Estimates, from a fitted model

Table. ML-estimated heat of formation [eV/atom].
Cs<sub>2</sub>VAgSe<sub>4</sub> | -0.9
NiH2 | 0.01
NbO<sub>4</sub> | -1.8
La<sub>3</sub>In<sub>11</sub> | -0.49
HoFe10Pt2 | -0.17
CeTl<sub>2</sub>GaO<sub>4</sub> | -2.1
PrCuPO | -1.9
Ce3Pt4 (R-3) | -1.1
Sr<sub>3</sub>Ga<sub>2</sub>H<sub>12</sub>O<sub>12</sub> | -1.8
TbBrO (#129) | -3.3
Rb<sub>2</sub>NaGdCl<sub>6</sub> | -2.4
Ag2O5 | 0.12
Dy<sub>2</sub>BeRh<sub>2</sub>O<sub>7</sub> | -2.6
CrP5 | -0.27
KLi<sub>2</sub>GeHO<sub>4</sub> | -2.0
SrAs<sub>2</sub> | -0.8
CsAgTe | -0.74
Na3GaCl6 | -1.8
Cd2I15 | -0.23
Gd<sub>3</sub>Si<sub>2</sub> (#15) | -0.79
Ru<sub>7</sub>Ta<sub>3</sub> | -0.23
NbAl<sub>1.5</sub>Cu<sub>0.5</sub> | -0.46
Li5ClO2 | -2.1
Se<sub>7</sub>Ni<sub>16</sub> | -0.24
NaLi<sub>2</sub>LuBr<sub>6</sub> (#225) | -2.0
GdCo | -0.17
HoRhO3 | -2.5
MgNi | -0.15
In<sub>2</sub>Se<sub>2</sub>S | -0.66
YBrO | -3.3
CoMoCl6 | -1.1
Cd2N6 | 0.53